Surrogate-model predictions

{"compound": "4H-SiC", "system": "nearest-neighbor pair of Ba on the C site and a B_Si substitution", "method": "ML-HSE06", "remark": "shallow levels aren't counted", "transition level for -1/-2 relative to the VBM [eV]": 2.63}
{"compound": "α-Al2O3", "system": "extra Co atom between lattice sites immediately neighbouring Sr on the Al sublattice", "method": "ML-HSE06", "complex binding energy with E_F at the valence band's top [eV]": -0.37}